Rough figures, taken from calculations and perturbed at random

We ran approximate DFT-r2SCAN on interstitial N diffusion in fcc metallic silver in Fm-3m, no. 225 and found that its 3D migration energy barrier Em is 0.21 eV.